These calculated values have been blurred a little, so none is exact

α-Al2O3 [R-3c], C on O's site next to Ca on Al's site by approximate DFT-HSE06 (remark: C_O–Ca_Al(-3) has rearranged away from the named sites) -> charge-state transition level (3-/2-) under the CBM 2.92 eV